Surrogate-model predictions for known or invented materials.

formula	space group	case	theory	result
Tb6HfBr10	P-1	-	ML-r2SCAN+rVV10	ΔH_f -1.67 eV atom⁻¹
Sb	R-3m	dilute Si solute	ML-r2SCAN+rVV10	enthalpy of solution from the pure element 0.69 eV
Ca2FeB10	Pbam	-	ML-PBEsol + spin-orbit coupling	ρ(300 K) 50 μΩ·cm
PdSb deposited on GaAs(110)	-	-	ML-r2SCAN	interfacial energy per unit area (γ_int) 0.75 J/m²